Machine-learning estimates, not calculations

With ML-HSE06 hybrid DFT, we obtain for a La dopant on a Hf site adjacent to a Nb dopant on a Hf site in ferroelectric orthorhombic hafnium(IV) oxide (remark: shallow levels aren't counted) a (+/0) charge transition level above the VBM of 0.6 eV.